Predictions of a model fitted to DFT (not calculations):

ML-r2SCAN run on Y6Sc2Si4Te3Se (P4/mmm) finished: heat of formation = -1.32 eV per atom
ML-HSE06 run on amorphous 59.1SiO2·23.3Y2O3·15.1MgO·2.5La2O3 (remark: a learned potential made the glass) finished: predicted bandgap energy with band tails included = 5.67 eV